crystal & space group & theory & remark & result \\
\hline
Hf$_{0.57}$Y$_{0.43}$O$_{0.52}$N$_{0.84}$ glass & - & ML-r2SCAN+rVV10 & a learned potential made the glass & avg. CN of cations 5.58 \\
actinium niobium vanadium oxide Ac$_{3}$Nb$_{2}$VO$_{12}$ & I4/m & ML-r²SCAN & - & total IR intensity 19367 km/mol \\
MgIn2Ca & P4/mmm & ML-r²SCAN & - & smallest principal plasma frequency 6.38 eV \\
C$_{2}$H$_{7}$N$_{4}$KS$_{2}$ & Pnma & ML-r2SCAN+rVV10 & - & band gap pressure coefficient -41 meV/GPa \\
YMn6In & Pmm2 & ML-r²SCAN & - & estimated E$_{gap}$ with SO coupling 0.00 eV \\
TiAu3Zn5 & P63/mcm & ML-r²SCAN & - & spectral width of the hyperbolic regime 0.000 eV \\
barium gallium manganese silicide BaGa$_{2}$Mn$_{5}$Si$_{2}$ & P4/mbm & ML-r²SCAN & - & intensity reflection coefficient at 450 nm 46.2 % \\
rubidium uranium tungsten oxide RbUWO$_{6}$ & Imma & ML-r2SCAN+U shifted to the HSE06 gap & - & direct absorption onset at α = 10 μm⁻¹ 4.16 eV \\